Surrogate-model predictions

formula  system  functional  remark  transition level above valence band (0/-1) [eV]
3C-silicon carbide  fluorine-beryllium pair (Fᵢ–Be_Si)  estimated DFT-HSE06  shallow levels aren't counted  1.4